At the ML-r2SCAN level, Mn2PdHf3 [P4/mmm] shows an electrical resistivity times electron mean free path (ρ·λ) for transport along the best axis of 18 ×10⁻¹⁶ Ω m².